A fitted model's guesses for real and hypothetical materials (not simulated directly)

[ML-r2SCAN with HSE06's shift] amorphous hafnium aluminum silicon oxynitride (Hf₀.₄₆Al₀.₂₇Si₀.₂₇O₀.₈₁₉N₀.₆₉₇) (remark: a learned potential made the glass; this method failed a lab check): predicted Tauc gap = 3.88 eV
[ML-r2SCAN with HSE06's shift] amorphous silicon zinc oxynitride (Si₀.₉₄Zn₀.₀₆O₀.₃₉₉N₁.₀₂₇) (remark: a learned potential made the glass; this method failed a lab check): predicted Tauc gap = 4.61 eV